{"compound": "Rb3LaSb2O6", "space_group": "P-3m1", "method": "ML-r²SCAN shifted to the HSE06 gap", "birefringence Δn at 589 nm": 0.079}